Estimates for ideal, clean interfaces

hexagonal WN(0001) on a cubic CuAu3(111) substrate; estimated r2SCAN+rVV10; work of separation: 4.35 J m⁻²
rhombohedral MoS2(0001) on an orthorhombic GdScO3(100) substrate; estimated r2SCAN+rVV10; work of separation: 0.46 J m⁻²